Estimated by a model fitted to DFT

P-3m1 PtTe2(0001) on C2/m Ta2Te3(20-1) was studied in surrogate r2SCAN+rVV10, where its work of separation equals 0.3 J/m².
Fm-3m Cu(110) on P21/m Zn3Mo2O9(001) was studied in surrogate r2SCAN+rVV10 (remark: this method failed a lab check: work of separation), where its work of separation equals 1.2 J/m².
Within surrogate r2SCAN+rVV10, cubic ScS(100)/cubic MgO(100) (remark: this method failed a lab check: work of separation) is found to have a work of separation of 0.4 J/m².
orthorhombic Ag3Sn(100)/cubic PdGa(111) was studied in surrogate r2SCAN+rVV10, where its work of separation equals 2.2 J/m².
tetragonal Pa(101)/tetragonal W5Si3(101) was studied in surrogate r2SCAN+rVV10, where its work of separation equals 4.1 J/m².
Within surrogate r2SCAN+rVV10, Pm-3m HfRu(110) on Pm-3m SrHg(111) is found to have a work of separation of 2 J/m².
Within surrogate r2SCAN+rVV10, cubic KMgH3(100)/cubic GaP(110) is found to have a work of separation of 0.7 J/m².
Within surrogate r2SCAN+rVV10, tetragonal Zr3Ge(100)/cubic LiBr(100) (remark: this method failed a lab check: work of separation) is found to have a work of separation of 0.8 J/m².
Within surrogate r2SCAN+rVV10, Pm-3m NdCd(100) on C2/m Pt3Si(110) is found to have a work of separation of 4 J/m².
Within surrogate r2SCAN+rVV10, P6/mmm YGa2(11-20) on Pm-3m RuAl(100) is found to have a work of separation of 4.7 J/m².
hexagonal Tb(0001)/hexagonal AlN(10-10) was studied in surrogate r2SCAN+rVV10 (remark: this method failed a lab check: work of separation), where its work of separation equals 2.5 J/m².
Within surrogate r2SCAN+rVV10, cubic TmTl(110)/cubic HfB12(111) is found to have a work of separation of 3.5 J/m².
Within surrogate r2SCAN+rVV10, hexagonal AuSn(0001)/hexagonal Si3N4(10-10) (remark: this method failed a lab check: work of separation) is found to have a work of separation of 1.8 J/m².
Within surrogate r2SCAN+rVV10, hexagonal Pt2B(0001)/cubic TlBr(110) (remark: this method failed a lab check: work of separation) is found to have a work of separation of 1.1 J/m².
Within surrogate r2SCAN+rVV10, P-3m1 TiTe2(0001) on Fm-3m BaF2(111) (remark: this method failed a lab check: work of separation) is found to have a work of separation of 0.2 J/m².
hexagonal Zn(0001)/tetragonal Ir3Si(110) was studied in surrogate r2SCAN+rVV10, where its work of separation equals 3.9 J/m².
Sn(100) on CoSi(001) (FeSi structure) was studied in surrogate r2SCAN+rVV10 (remark: this method has passed no lab check, and failed one on pairs that react), where its work of separation equals 1.8 J/m².
cubic LuRh2(100)/cubic VIr3(100) was studied in surrogate r2SCAN+rVV10, where its work of separation equals 5.3 J/m².
Rh(001) on top of ZrO2(111) (baddeleyite type) was studied in surrogate r2SCAN+rVV10 (remark: this method failed a lab check: a work of adhesion's change between two substrates), where its work of separation equals 1.6 J/m².
cubic YRh2(111)/hexagonal ZrTe(10-10) was studied in surrogate r2SCAN+rVV10, where its work of separation equals 2 J/m².
Fm-3m TaC(100) on Fm-3m TbAs(100) was studied in surrogate r2SCAN+rVV10, where its work of separation equals 1.1 J/m².
monoclinic Nb2Se(001)/hexagonal Tc(0001) was studied in surrogate r2SCAN+rVV10, where its work of separation equals 2.4 J/m².
Within surrogate r2SCAN+rVV10, Fm-3m InTe(111) on P-6m2 MoP(10-11) is found to have a work of separation of 1.9 J/m².
Pb(111) on top of N-terminated ε-Fe2N-type Ta2N(11−21) was studied in surrogate r2SCAN+rVV10 (remark: this method has passed no lab check, and failed one on pairs that react), where its work of separation equals 0.9 J/m².
Within surrogate r2SCAN+rVV10, Fm-3m CaSe(100) on Pna21 BiInO3(110) is found to have a work of separation of 0.7 J/m².
I4/mcm Ta2B(101) on P-3m1 CaI2(0001) was studied in surrogate r2SCAN+rVV10 (remark: this method failed a lab check: work of separation), where its work of separation equals 0.4 J/m².
Ti(0001) on top of Al-terminated 211 MAX-type Nb2AlC(0001) was studied in surrogate r2SCAN+rVV10 (remark: this method has passed no lab check, and failed one on pairs that react), where its work of separation equals 4 J/m².
Within surrogate r2SCAN+rVV10, monoclinic CuNbO3(110)/cubic BP(100) is found to have a work of separation of 3 J/m².
cubic Cu3VS4(100)/cubic LaN(100) was studied in surrogate r2SCAN+rVV10, where its work of separation equals 1.4 J/m².
cubic PrMg(110)/rhombohedral LaAlO3(11-20) was studied in surrogate r2SCAN+rVV10 (remark: this method failed a lab check: work of separation), where its work of separation equals 2 J/m².
trigonal Ta2C(01-11)/rhombohedral SrNiF6(11-20) was studied in surrogate r2SCAN+rVV10 (remark: this method failed a lab check: work of separation), where its work of separation equals 4.5 J/m².
Within surrogate r2SCAN+rVV10, hexagonal CuScO2(11-20)/cubic C(100) is found to have a work of separation of 2.2 J/m².